Approximate values from a learned model for possibly hypothetical materials.

ML-r2SCAN meta-GGA run on Pd3Pt2In2 (space group P4/m) finished: unscreened intraband plasma energy = 4.9 eV
ML-r2SCAN meta-GGA run on monoclinic MgRu3Ta3Ti3Zn2 (space group C2/m, No. 12) finished: interband ε_2 at 1.5 eV = 32
ML-HSE06 hybrid DFT run on HfBe8Si7N4P12 (space group P1) finished: average volume per atom = 14 Å^3/atom
ML-r²SCAN+rVV10 run on Ir(001) on BaO(110) (rock salt structure) (remark: this method failed a lab check) finished: Young contact angle θ_Y = 120 degrees